Estimates, from a fitted model

For each compound: ML-estimated atomic volume [Å³]; ML-estimated bulk modulus K [gigapascals]; ML-estimated Debye temperature [K]; ML-estimated energy of formation [eV/atom]; ML-estimated rigidity [gigapascals]
Sn0.9In0.1S 25 33.4 217 -0.49 19
Gd4Si3O12 12.4 133 447 -3.62 61
Tb3ScB12 10.7 171 715 -0.65 140
AlSb3O5 15.7 48.1 316 -1.90 32
SiC2Br4O4 24 8.6 162 -1.14 5.8
Mg2Pd12As7 15.8 132 215 -0.51 31
Cs2Li14Nd3O14 11.9 79 483 -2.41 49
Ag5Se2Cl 21 50.1 145 -0.25 11
CdNi2S4 17.4 86 291 -0.48 30
H9Hg2C5NO2F4 10.8 14.8 203 -0.66 6.4
YbP4RhS13 24 21.7 227 -0.60 13
CoAgNiF6 12.6 67 295 -1.97 23
Ni3Bi2H24O8K12 15.4 18.6 252 -0.76 11
K2Cu7Te5Cl4O16 16.6 37.9 262 -1.14 22
P-6 Gd2Mn3Cu9As7 15.9 91 266 -0.43 40
Tm2CrTe3O12 12.8 97 378 -2.17 57
Na3Y9B8O27 11.8 117 524 -3.32 51
Ag4K3Mo3O15V 15.5 52 237 -1.74 15
YGeIr3 16.4 207 296 -0.65 90
Rb2Cd8Ag15 21 64 188 -0.07 21
B2Mo(CoO2)6 10.5 131 451 -1.76 47
Ba2H2O4Zn 14.0 54 281 -2.14 26
GeBiClO3 16.9 53 266 -1.58 28
Cs2MoC3SN3 23 17.2 171 -0.30 9